Estimates for ideal, clean interfaces

When NbB(001) with a Ti₅Te₄(110) overlayer is calculated with surrogate r2SCAN+rVV10, the separation work is 1.74 J/m^2.

When BaSnO₃(110) with a TiCoSb(110) overlayer is calculated with surrogate r2SCAN+rVV10, the separation work is 2.51 J/m^2.

When LiCl(100) with a HfH₂(101) overlayer is calculated with surrogate r2SCAN+rVV10 (remark: this method failed a lab check: work of separation), the separation work is 0.33 J/m^2.

We ran surrogate r2SCAN+rVV10 on TaRu(110) with an AlTi₄N₃(0001) overlayer and found that its separation work is 5.3 J/m^2.

We ran surrogate r2SCAN+rVV10 on Ti₅Al₂C₃(0001) with a NbRu(110) overlayer and found that its separation work is 4.93 J/m^2.

We ran surrogate r2SCAN+rVV10 on Pb₂O₃(101̄) with a SiS₂(010) overlayer and found that its separation work is 0.26 J/m^2.

We ran surrogate r2SCAN+rVV10 on PbClF(001) with a ScAl₃(111) overlayer (remark: this method failed a lab check: work of separation) and found that its separation work is 0.47 J/m^2.

We ran surrogate r2SCAN+rVV10 on PdCoO₂(011̄5) with a ScAl₃(100) overlayer and found that its separation work is 3.86 J/m^2.

When the YTaO₄(1̄11)/Ba(110) interface is calculated with surrogate r2SCAN+rVV10 (remark: this method failed a lab check: a work of adhesion's change between two substrates), the ideal work of separation (W_sep) is 0.92 J/m^2.

When Ag₂F(011̄1) with a Cu(110) overlayer is calculated with surrogate r2SCAN+rVV10, the separation work is 1.97 J/m^2.

When the YVO₄(100)/Sr(001) interface is calculated with surrogate r2SCAN+rVV10 (remark: this method failed a lab check: a work of adhesion's change between two substrates), the ideal work of separation (W_sep) is 1.1 J/m^2.

When InGaAs₂(112) [zincblende (110)] with a ZrRu(110) overlayer is calculated with surrogate r2SCAN+rVV10 (remark: this method failed a lab check: work of separation), the separation work is 2.59 J/m^2.

We ran surrogate r2SCAN+rVV10 on Fm-3m HoS(100) on Pm-3m LaPb3(110) and found that its separation work is 1.02 J/m^2.

When CuInTe₂(001) with a ThNi₂(101̄0) overlayer is calculated with surrogate r2SCAN+rVV10 (remark: this method failed a lab check: work of separation), the separation work is 2.41 J/m^2.

When BaCl₂(001) with a Mg₃Sb₂(101̄1) overlayer is calculated with surrogate r2SCAN+rVV10, the separation work is 0.64 J/m^2.

We ran surrogate r2SCAN+rVV10 on NiS(101̄1) with an YSe(100) overlayer and found that its separation work is 1.97 J/m^2.

When Nd₂O₃(0001) with a BaF₂(111) overlayer is calculated with surrogate r2SCAN+rVV10, the separation work is 0.69 J/m^2.

We ran surrogate r2SCAN+rVV10 on LiBr(100) with a MnO(100) overlayer and found that its separation work is 0.45 J/m^2.

When R-3 ZnSnF6(01-12) on Pmc21 AlGaN2(100) [wurtzite (11-20)] is calculated with surrogate r2SCAN+rVV10, the separation work is 2.48 J/m^2.

We ran surrogate r2SCAN+rVV10 on BaPd(010) with a Ti₃AlC(100) overlayer and found that its separation work is 1.19 J/m^2.

We ran surrogate r2SCAN+rVV10 on Fm-3m K2SiF6(110) on P63/m Si3N4(10-10) and found that its separation work is 0.99 J/m^2.

We ran surrogate r2SCAN+rVV10 on I41md NbAs(001) on P21/c Ba3As14(010) (remark: this method failed a lab check: work of separation) and found that its separation work is 2.35 J/m^2.

We ran surrogate r2SCAN+rVV10 on CoAl(100) with a CoSi(100) overlayer and found that its separation work is 4.93 J/m^2.

When Mo₃Ge(100) with a ScNi₂(100) overlayer is calculated with surrogate r2SCAN+rVV10, the separation work is 4.84 J/m^2.

When HfC(100) with a Pd₄S(001) overlayer is calculated with surrogate r2SCAN+rVV10, the separation work is 3.15 J/m^2.

We ran surrogate r2SCAN+rVV10 on Pbam Y4C5(100) on I41/amd CaCrO4(110) (remark: this method failed a lab check: work of separation) and found that its separation work is 2.2 J/m^2.

We ran surrogate r2SCAN+rVV10 on the V-terminated V₂AlC(0001)/Al(001) interface (remark: this method has passed no lab check, and failed one on pairs that react) and found that its ideal work of separation (W_sep) is 4.26 J/m^2.

When LaOBr(001) with a cubic CdSe(100) overlayer is calculated with surrogate r2SCAN+rVV10, the separation work is 0.41 J/m^2.

When AgSbF₆(100) with a rhombohedral Ga₂O₃(101̄1) overlayer is calculated with surrogate r2SCAN+rVV10, the separation work is 0.93 J/m^2.

We ran surrogate r2SCAN+rVV10 on SnSe₂(0001) with a Pd₄S(100) overlayer (remark: this method failed a lab check: work of separation) and found that its separation work is 1.56 J/m^2.

When the LaInO₃(100)/Re(0001) interface is calculated with surrogate r2SCAN+rVV10 (remark: this method failed a lab check: a work of adhesion's change between two substrates), the ideal work of separation (W_sep) is 2.14 J/m^2.

We ran surrogate r2SCAN+rVV10 on Ca₂SiO₄(100) with a CaO₂(001) overlayer and found that its separation work is 0.69 J/m^2.